Crystal, Symmetry, Method, Electron polaron mass [m_e]
ZnScAlS4, #74, ML-DFT (r2SCAN), 0.44
K4ZnP2, #166, ML-r2SCAN+rVV10 and r2SCAN, 0.42
BaAgScTe3, #11, ML-DFT (r2SCAN), 0.64
Li2Er2B2TeO10, P21/c, ML-DFT (r2SCAN), 1.32
CsErS2, R-3m, ML-DFT (r2SCAN), 0.68
Pb3ZrSn2O9, #25, ML-DFT (r2SCAN), 0.53
BaMn(SeO4)2, R-3, ML-DFT (r2SCAN), 0.92
InMn7O12, #2, ML-DFT (r2SCAN), 1.61
As4ON6, #58, ML-DFT (r2SCAN), 0.61
magnesium diarsenate (Mg2As2O7), #216, ML-DFT (r2SCAN), 0.61
NaBaMoN3, #15, ML-DFT (r2SCAN), 1.35
Ba3(AlO3)(AsO4), #186, ML-DFT (r2SCAN), 1.14
Ca4Hf3SnO12, Cmc21, ML-DFT (r2SCAN), 0.85
SrAgSeF, #129, ML-DFT (r2SCAN), 0.41
Be2ZnSe3, #145, ML-r2SCAN+rVV10 and r2SCAN, 0.42
Ba2Ge3O8, C2/m, ML-DFT (r2SCAN), 0.60
CdIr2S4, #227, ML-DFT (r2SCAN), 0.402
CoBi3Te3Br2F3, #121, ML-r2SCAN+rVV10 and r2SCAN, 0.48
Be5B4TeO14, #15, ML-DFT (r2SCAN), 1.56
FeV3O9, #1, ML-DFT (r2SCAN), 6.5
MnGeO2(BO3), P21/c, ML-DFT (r2SCAN), 4.3
NaB8P7Se8, #176, ML-r2SCAN+rVV10 and r2SCAN, 1.08
RbGa(NH2)4, #25, ML-r2SCAN+rVV10 and r2SCAN, 0.73
Ca2TlV5Te2S10, #1, ML-DFT (r2SCAN), 2.59
CaY2O4, #62, ML-DFT (r2SCAN), 1.73
LiBaN, #131, ML-DFT (r2SCAN), 0.374
SrAgBiSe3, #6, ML-r2SCAN+rVV10 and r2SCAN, 0.391
Tb3NaFeS7, #173, ML-DFT (r2SCAN), 2.43
Ti3SnO8, #3, ML-DFT (r2SCAN), 2.72
SrAl2SiO6, #5, ML-DFT (r2SCAN), 0.72
K2Sr2S4O, Fm-3m, ML-r2SCAN+rVV10 and r2SCAN, 0.91
MgAgSeF, P4/nmm, ML-DFT (r2SCAN), 0.336